Surrogate-model predictions

Compound; Symmetry; Case; Functional; Binding energy for Fermi level at the host's own trapped hole's level (energy released on pairing) [eV]
HfO2; Pca21; Na on Hf's site next to Y on Hf's site; estimated DFT-HSE06; 0.51